Estimated by a model fitted to DFT

{"compound": "bixbyite scandium oxide", "system": "aluminum–sodium complex (Al_Sc–Naᵢ)", "method": "ML-predicted HSE06", "remark": "shallow levels aren't counted", "transition level above valence band (+2/+1) [eV]": 0.29}
{"compound": "o-hafnium oxide", "space_group": "Pca2₁", "system": "lanthanum–lithium complex (La_Hf–Liᵢ)", "method": "surrogate HSE06", "remark": "shallow levels aren't counted", "transition level above valence band (+1/0) [eV]": 0.61}
{"compound": "3C-SiC", "space_group": "F-43m", "system": "Ge on Si's site next to interstitial O", "method": "surrogate HSE06", "remark": "shallow levels aren't counted", "transition level above valence band (+1/0) [eV]": 0.3}
{"compound": "silicon", "system": "platinum–copper complex (Pt_Si–Cuᵢ)", "method": "surrogate HSE06", "remark": "shallow levels aren't counted", "transition level above valence band (0/-1) [eV]": 0.84}
{"compound": "HZO", "space_group": "Pc", "system": "arsenic–boron complex (AsHf–BHf), an ordered alloy", "method": "ML-estimated HSE06", "remark": "shallow levels aren't counted", "transition level above valence band (-2/-4) [eV]": 4.86}
{"compound": "zinc-blende SiGe", "space_group": "F-43m", "system": "gold–gallium complex (AuGe–GaSi), an ordered alloy", "method": "ML-HSE06", "remark": "shallow levels aren't counted", "transition level above valence band (0/-1) [eV]": 0.39}
{"compound": "2H-molybdenum disulfide", "space_group": "P6₃/mmc", "system": "silicon–zirconium complex (SiMo–ZrMo)", "method": "ML-HSE06", "remark": "shallow levels aren't counted", "transition level above valence band (-1/-2) [eV]": 0.21}
{"compound": "argutite (germanium dioxide)", "system": "phosphorus–chromium complex (P_Ge–Crᵢ)", "method": "ML-estimated HSE06", "remark": "shallow levels aren't counted", "transition level above valence band (+2/+1) [eV]": 2.35}
{"compound": "β-silicon nitride", "space_group": "P6₃/m", "system": "arsenic–niobium complex (AsSi–NbSi)", "method": "ML-predicted HSE06", "remark": "shallow levels aren't counted", "transition level above valence band (+1/0) [eV]": 2.67}
{"compound": "θ-alumina", "space_group": "C2/m", "system": "nitrogen–scandium complex (NO–ScAl)", "method": "ML-predicted HSE06", "remark": "shallow levels aren't counted", "transition level above valence band (+3/+2) [eV]": 0.32}
{"compound": "IGZO", "space_group": "P2/m", "system": "titanium–fluorine complex (Ti_Ga–Fᵢ), an ordered alloy", "method": "ML-HSE06", "remark": "shallow levels aren't counted", "transition level above valence band (+1/0) [eV]": 0.53}
{"compound": "aluminum nitride", "system": "indium–sulfur complex (InAl–SN)", "method": "ML-estimated HSE06", "remark": "shallow levels aren't counted", "transition level above valence band (+1/0) [eV]": 5.02}
{"compound": "2H-tungsten disulfide", "space_group": "P6₃/mmc", "system": "tungsten–zirconium complex (WS–ZrW)", "method": "estimated HSE06", "remark": "shallow levels aren't counted", "transition level above valence band (-1/-2) [eV]": 0.62}
{"compound": "rutile tin dioxide", "system": "scandium–zinc complex (ScSn–ZnSn)", "method": "ML-HSE06", "remark": "shallow levels aren't counted", "transition level above valence band (-2/-3) [eV]": 2.14}
{"compound": "monoclinic ZrO2", "space_group": "P21/c", "system": "Re on Zr's site next to a vacancy of O", "method": "surrogate HSE06", "remark": "shallow levels aren't counted", "transition level above valence band (0/-1) [eV]": 4.47}
{"compound": "calcium fluoride", "space_group": "Fm-3m", "system": "silver–manganese complex (Ag_Ca–Mnᵢ)", "method": "surrogate HSE06", "remark": "shallow levels aren't counted", "transition level above valence band (0/-1) [eV]": 6.81}
{"compound": "alpha-quartz SiO2", "space_group": "P3221", "system": "Ge on Si's site next to interstitial Li", "method": "ML-predicted HSE06", "remark": "shallow levels aren't counted", "transition level above valence band (+1/-1) [eV]": 5.45}
{"compound": "carbon", "space_group": "Fd-3m", "system": "palladium-vacancy complex (PdC–VC)", "method": "ML-HSE06", "remark": "shallow levels aren't counted", "transition level above valence band (0/-1) [eV]": 2.08}
{"compound": "zinc oxide", "system": "carbon–copper complex (CO–CuZn)", "method": "surrogate HSE06", "remark": "shallow levels aren't counted", "transition level above valence band (+3/+2) [eV]": 0.53}
{"compound": "rhombohedral lanthanum aluminate", "system": "arsenic–hydrogen complex (As_O–Hᵢ)", "method": "ML-estimated HSE06", "remark": "shallow levels aren't counted", "transition level above valence band (+6/+4) [eV]": 1.01}
{"compound": "C-type yttrium oxide", "system": "selenium–tin complex (SeO–SnY)", "method": "ML-HSE06", "remark": "shallow levels aren't counted", "transition level above valence band (+5/+4) [eV]": 0.06}
{"compound": "cubic BAs", "space_group": "F-43m", "system": "As on B's site next to interstitial Cl", "method": "estimated HSE06", "remark": "shallow levels aren't counted", "transition level above valence band (+2/+1) [eV]": 0.01}
{"compound": "indium phosphide", "system": "yttrium–nitrogen complex (Y_In–Nᵢ)", "method": "ML-estimated HSE06", "remark": "shallow levels aren't counted", "transition level above valence band (0/-1) [eV]": 0.89}
{"compound": "hexagonal lanthanum oxide", "system": "cobalt–hydrogen complex (Coᵢ–Hᵢ)", "method": "ML-HSE06", "remark": "shallow levels aren't counted", "transition level above valence band (+3/+2) [eV]": 2.19}
{"compound": "gallium nitride", "system": "zinc–oxygen complex (Zn_Ga–Oᵢ)", "method": "ML-HSE06", "remark": "shallow levels aren't counted", "transition level above valence band (-1/-3) [eV]": 3.16}
{"compound": "2H-WSe2", "space_group": "P63/mmc", "system": "Si on W's site next to Si on W's site", "method": "estimated HSE06", "remark": "shallow levels aren't counted", "transition level above valence band (-1/-2) [eV]": 0.61}
{"compound": "Cu2O", "space_group": "Pn-3m", "system": "Fe on Cu's site next to Mg on Cu's site", "method": "surrogate HSE06", "remark": "shallow levels aren't counted", "transition level above valence band (+1/0) [eV]": 1.38}
{"compound": "cubic zinc sulfide", "system": "silicon–fluorine complex (Si_Zn–Fᵢ)", "method": "ML-HSE06", "remark": "shallow levels aren't counted", "transition level above valence band (+1/-1) [eV]": 2.81}
{"compound": "beta-Ga2O3", "space_group": "C2/m", "system": "Sn on Ga's site next to interstitial Cr", "method": "ML-predicted HSE06", "remark": "shallow levels aren't counted", "transition level above valence band (+2/+1) [eV]": 3.28}
{"compound": "tetragonal strontium titanate", "system": "iron–niobium complex (FeTi–NbSr)", "method": "ML-estimated HSE06", "remark": "shallow levels aren't counted", "transition level above valence band (+1/0) [eV]": 2.84}
{"compound": "HfSiO4", "space_group": "I41/amd", "system": "In on Hf's site next to Mn on Si's site", "method": "estimated HSE06", "remark": "shallow levels aren't counted", "transition level above valence band (+2/+1) [eV]": 0.75}
{"compound": "magnesium oxide", "system": "iron–indium complex (FeMg–InMg)", "method": "surrogate HSE06", "remark": "shallow levels aren't counted", "transition level above valence band (+2/+1) [eV]": 2.97}